Estimated by a model fitted to DFT

With estimated HSE06, we obtain for a Zn-for-Al substitution paired with vanadium in an interstitial position in α-aluminium oxide (space group R-3c) (remark: shallow levels aren't counted) a transition level below conduction band (0/-1) of 1.47 eV.
Calculations on Ca on Zr's site next to Cd on Zr's site in HfZrO4 (space group Pc) (an ordered alloy) with estimated HSE06 yield a binding energy (positive if they attract) (Fermi level at mid-gap) of -0.52 eV.
With surrogate HSE06, we obtain for Sn on Si's site next to interstitial N in alpha-quartz SiO2 (space group P3221) a binding energy (positive if they attract) (Sn_Si(0) + N_i(0) → Sn_Si–N_i(0)) of 0.37 eV.
Calculations on Cr_{C}–Be_{i} in 4H-carborundum (space group P6_3mc) with surrogate HSE06 yield a binding energy (positive if they attract) (Fermi level at mid-gap) of 1.14 eV.
Calculations on S hopping between interstitial positions in stannous oxide (space group P4/nmm) (tetragonal, doubly negative) with ML-r2SCAN yield a migration barrier of 0.45 eV.
Calculations on Cu_{In}–Ga_{P} in indium(III) phosphide with estimated HSE06 yield a binding energy (positive if they attract) (Cu_In(-2) + Ga_P(+1) → Cu_In–Ga_P(-1)) of 1.37 eV.
With ML-HSE06, we obtain for Mg_{Si}–Mn_{i} in β-trisilicon tetranitride (space group P6_3/m) (remark: shallow levels aren't counted) a transition level above valence band (+1/0) of 1.05 eV.
With ML-estimated HSE06, we obtain for Te on Ge's site next to interstitial Ni in diamond-cubic Ge (space group Fd-3m) a binding energy (positive if they attract) (Te_Ge(+2) + Ni_i(0) → Te_Ge–Ni_i(+2)) of -0.08 eV.
Calculations on Hf_{Ga}–Ta_{Ga} in gallium(III) nitride with ML-predicted HSE06 yield a binding energy (positive if they attract) (Hf_Ga(+1) + Ta_Ga(0) → Hf_Ga–Ta_Ga(+1)) of 0.39 eV.
Calculations on Se on As's site next to W on Ga's site in zinc-blende GaAs (space group F-43m) with ML-HSE06 yield a binding energy (positive if they attract) (Se_As(+1) + W_Ga(0) → Se_As–W_Ga(+1)) of 0.33 eV.
Calculations on In_{Zr}–Ti_{Zr} in monoclinic zirconium oxide (space group P2_1/c) with surrogate HSE06 yield a binding energy (positive if they attract) (In_Zr(+1) + Ti_Zr(0) → In_Zr–Ti_Zr(+1)) of 0.29 eV.
Calculations on S on O's site next to interstitial N in HfSiO4 (space group I41/amd) with surrogate HSE06 (remark: shallow levels aren't counted) yield a transition level above valence band (+4/+3) of 0.27 eV.
With surrogate HSE06, we obtain for Na_{Cu}–H_{i} in dicopper oxide (space group Pn-3m) a binding energy (positive if they attract) (Fermi level at the conduction band's bottom) of 0.24 eV.
Calculations on Fe on Hf's site next to P on O's site in HfO2 (space group Pca21) with ML-estimated HSE06 (remark: shallow levels aren't counted) yield a transition level above valence band (+2/+1) of 2.54 eV.
With estimated HSE06, we obtain for Li_{La}–F_{i} in hexagonal lanthanum(III) oxide (space group P-3m1) (remark: shallow levels aren't counted) a transition level below conduction band (-1/-3) of 3.54 eV.
Calculations on Mg_{Ti}–Sc_{Sr} in tetragonal strontium titanium oxide with ML-predicted HSE06 yield a binding energy (positive if they attract) (Mg_Ti(-2) + Sc_Sr(+1) → Mg_Ti–Sc_Sr(-1)) of 0.11 eV.
Calculations on In on Al's site next to interstitial N in wurtzite AlN (space group P63mc) with ML-HSE06 (remark: shallow levels aren't counted) yield a transition level above valence band (0/-1) of 2.67 eV.
Calculations on Co_{i}–K_{i} in elemental silicon with ML-estimated HSE06 (remark: shallow levels aren't counted) yield a transition level above valence band (+1/0) of 1.06 eV.
With ML-HSE06, we obtain for F_{O}–C_{i} in anatase (titania) a binding energy (positive if they attract) (F_O(+1) + C_i(+1) → F_O–C_i(+2)) of 0.01 eV.
Calculations on F on O's site next to Sc on Ge's site in alpha-quartz GeO2 (space group P3121) with ML-predicted HSE06 yield a binding energy (positive if they attract) (between neutral defects) of 4.88 eV.
With ML-estimated HSE06, we obtain for Cl_{i}–Cr_{i} in zinc telluride a binding energy (positive if they attract) (Cl_i(-1) + Cr_i(0) → Cl_i–Cr_i(-1)) of 0.34 eV.
Calculations on Mg on C's site next to interstitial Cl in C (space group Fd-3m) with ML-HSE06 yield a binding energy (positive if they attract) (between neutral defects) of 4.92 eV.
With estimated HSE06, we obtain for Co_{i}–Na_{i} in bixbyite indium sesquioxide a binding energy (positive if they attract) (Fermi level at the host's own trapped hole's level) of -0.9 eV.
Calculations on Ru hopping between interstitial positions in zinc(II) selenide (net charge 0) with ML-estimated HSE06 yield a migration barrier of 0.97 eV.